Estimates, from a fitted model

Mg3ZrO4F2 has an ML-estimated refractive index of 1.76 at room temperature.
ZnC$_{0.8}$Ge$_{0.2}$O$_3$ has an ML-estimated refractive index of 1.79 at room temperature.